Task: estimate the ML-r2SCAN result for a stack with a mixed oxide of strontium (75%) and actinium (25%) between amorphous SiO2 and amorphous HfO2 (remark: a learned potential made the glass; this method failed a lab check; the HfO2 is largely crystalline).
Answer: Vth shift -1.05 V

Task: estimate the ML-r2SCAN result for amorphous SiO2/HfO2 with an oxide layer of 75% Ga and 25% Po (remark: a learned potential made the glass; this method failed a lab check; the HfO2 is largely crystalline).
Answer: Vth shift -0.29 V

Q: What does ML-r2SCAN give for a stack with a mixed oxide of niobium (75%) and scandium (25%) between amorphous SiO2 and amorphous HfO2 (remark: a learned potential made the glass; this method failed a lab check; the HfO2 is largely crystalline)?
A: The Vth shift is -0.14 V.

Q: What does ML-r2SCAN give for a stack with a mixed oxide of calcium (50%) and germanium (50%) between amorphous SiO2 and amorphous HfO2 (remark: a learned potential made the glass; this method failed a lab check; the HfO2 is largely crystalline)?
A: The Vth shift is -0.47 V.

Q: What does ML-r2SCAN give for a stack with a mixed oxide of magnesium (75%) and zirconium (25%) between amorphous SiO2 and amorphous HfO2 (remark: a learned potential made the glass; this method failed a lab check; the HfO2 is largely crystalline)?
A: The Vth shift is -0.28 V.

Task: estimate the ML-r2SCAN result for a stack with a mixed oxide of titanium (75%) and carbon (25%) between amorphous SiO2 and amorphous HfO2 (remark: a learned potential made the glass; this method failed a lab check; the HfO2 is largely crystalline).
Answer: Vth shift -0.17 V

Q: What does ML-r2SCAN give for a stack with a mixed oxide of gadolinium (50%) and titanium (50%) between amorphous SiO2 and amorphous HfO2 (remark: a learned potential made the glass; this method failed a lab check; the HfO2 is largely crystalline)?
A: The Vth shift is -0.22 V.

Task: estimate the ML-r2SCAN result for amorphous SiO2/HfO2 with an oxide layer of 75% Po and 25% Ga (remark: a learned potential made the glass; this method failed a lab check; the HfO2 is largely crystalline).
Answer: Vth shift -0.72 V

Q: What does ML-r2SCAN give for amorphous SiO2/HfO2 with an oxide layer of 75% Lu and 25% P (remark: a learned potential made the glass; this method failed a lab check; the HfO2 is largely crystalline)?
A: The Vth shift is -0.25 V.

Q: What does ML-r2SCAN give for a stack with a mixed oxide of indium (75%) and niobium (25%) between amorphous SiO2 and amorphous HfO2 (remark: a learned potential made the glass; this method failed a lab check; the HfO2 is largely crystalline)?
A: The Vth shift is -0.12 V.

Q: What does ML-r2SCAN give for a stack with a mixed oxide of cesium (75%) and aluminum (25%) between amorphous SiO2 and amorphous HfO2 (remark: a learned potential made the glass; this method failed a lab check; the HfO2 is largely crystalline)?
A: The Vth shift is -1.75 V.

Task: estimate the ML-r2SCAN result for a stack with a mixed oxide of beryllium (50%) and tungsten (50%) between amorphous SiO2 and amorphous HfO2 (remark: a learned potential made the glass; this method failed a lab check; the HfO2 is largely crystalline).
Answer: Vth shift 0.01 V

Task: estimate the ML-r2SCAN result for amorphous SiO2/HfO2 with an oxide layer of 50% Lu and 50% P (remark: a learned potential made the glass; this method failed a lab check; the HfO2 is largely crystalline).
Answer: Vth shift -0.27 V

Q: What does ML-r2SCAN give for a stack with a mixed oxide of lutetium (75%) and rubidium (25%) between amorphous SiO2 and amorphous HfO2 (remark: a learned potential made the glass; this method failed a lab check; the HfO2 is largely crystalline)?
A: The Vth shift is -0.68 V.

Task: estimate the ML-r2SCAN result for amorphous SiO2/HfO2 with an oxide layer of Tm, at 3.6×10¹⁴ cations/cm² (remark: a learned potential made the glass; this method failed a lab check; the HfO2 is largely crystalline).
Answer: Vth shift -0.24 V

Task: estimate the ML-r2SCAN result for a stack with a mixed oxide of lutetium (75%) and aluminum (25%) between amorphous SiO2 and amorphous HfO2 (remark: a learned potential made the glass; this method failed a lab check; the HfO2 is largely crystalline).
Answer: Vth shift -0.18 V

Task: estimate the ML-r2SCAN result for amorphous SiO2/HfO2 with an oxide layer of 75% P and 25% W (remark: a learned potential made the glass; this method failed a lab check; the HfO2 is largely crystalline).
Answer: Vth shift -0.46 V

Q: What does ML-r2SCAN give for amorphous SiO2/HfO2 with an oxide layer of 75% Pr and 25% Ti (remark: a learned potential made the glass; this method failed a lab check; the HfO2 is largely crystalline)?
A: The Vth shift is -0.46 V.

Q: What does ML-r2SCAN give for a stack with a mixed oxide of aluminum (50%) and yttrium (50%) between amorphous SiO2 and amorphous HfO2 (remark: a learned potential made the glass; this method failed a lab check; the HfO2 is largely crystalline)?
A: The Vth shift is -0.17 V.

Q: What does ML-r2SCAN give for amorphous SiO2/HfO2 with an oxide layer of 50% Pr and 50% P (remark: a learned potential made the glass; this method failed a lab check; the HfO2 is largely crystalline)?
A: The Vth shift is -0.46 V.

Q: What does ML-r2SCAN give for a stack with a mixed oxide of aluminum (50%) and indium (50%) between amorphous SiO2 and amorphous HfO2 (remark: a learned potential made the glass; this method failed a lab check; the HfO2 is largely crystalline)?
A: The Vth shift is -0.01 V.

Task: estimate the ML-r2SCAN result for a stack with a mixed oxide of bismuth (75%) and gadolinium (25%) between amorphous SiO2 and amorphous HfO2 (remark: a learned potential made the glass; this method failed a lab check; the HfO2 is largely crystalline).
Answer: Vth shift -0.67 V

Q: What does ML-r2SCAN give for a stack with a mixed oxide of lithium (50%) and vanadium (50%) between amorphous SiO2 and amorphous HfO2 (remark: a learned potential made the glass; this method failed a lab check; the HfO2 is largely crystalline)?
A: The Vth shift is -0.72 V.

Task: estimate the ML-r2SCAN result for a stack with a mixed oxide of barium (75%) and indium (25%) between amorphous SiO2 and amorphous HfO2 (remark: a learned potential made the glass; this method failed a lab check; the HfO2 is largely crystalline).
Answer: Vth shift -1.15 V

Task: estimate the ML-r2SCAN result for the amorphous SiO2/HfO2 interface with 10.9×10¹⁴ cations per cm² (50% In, 50% Ca) added as an oxide layer (remark: a learned potential made the glass; this method failed a lab check; the HfO2 is largely crystalline).
Answer: Vth shift -0.58 V

Q: What does ML-r2SCAN give for amorphous SiO2/HfO2 with a dipole layer of Cs oxide (3.6×10¹⁴ cations/cm²) (remark: a learned potential made the glass; this method failed a lab check; the HfO2 is largely crystalline)?
A: The Vth shift is -2.19 V.

Q: What does ML-r2SCAN give for amorphous SiO2/HfO2 with an oxide layer of 75% Rb and 25% Al (remark: a learned potential made the glass; this method failed a lab check; the HfO2 is largely crystalline)?
A: The Vth shift is -1.63 V.

Q: What does ML-r2SCAN give for a stack with a mixed oxide of gallium (75%) and niobium (25%) between amorphous SiO2 and amorphous HfO2 (remark: a learned potential made the glass; this method failed a lab check; the HfO2 is largely crystalline)?
A: The Vth shift is 0.09 V.

Q: What does ML-r2SCAN give for a stack with a mixed oxide of vanadium (75%) and protactinium (25%) between amorphous SiO2 and amorphous HfO2 (remark: a learned potential made the glass; this method failed a lab check; the HfO2 is largely crystalline)?
A: The Vth shift is -0.25 V.

Q: What does ML-r2SCAN give for a stack with a mixed oxide of indium (50%) and molybdenum (50%) between amorphous SiO2 and amorphous HfO2 (remark: a learned potential made the glass; this method failed a lab check; the HfO2 is largely crystalline)?
A: The Vth shift is -0.20 V.

Task: estimate the ML-r2SCAN result for a stack with a mixed oxide of germanium (75%) and titanium (25%) between amorphous SiO2 and amorphous HfO2 (remark: a learned potential made the glass; this method failed a lab check; the HfO2 is largely crystalline).
Answer: Vth shift -0.07 V

Q: What does ML-r2SCAN give for a stack with a mixed oxide of scandium (75%) and sodium (25%) between amorphous SiO2 and amorphous HfO2 (remark: a learned potential made the glass; this method failed a lab check; the HfO2 is largely crystalline)?
A: The Vth shift is -0.62 V.